Machine-learning estimates, not calculations

Formula & Symmetry & System & Functional & Remark & E(+2/+1) − E_VBM [eV] \\
\hline
wurtzite GaN & P63mc & interstitial Fe with an interstitial Ga atom as its nearest neighbour & ML-estimated HSE06 & shallow levels aren't counted & 2.13 \\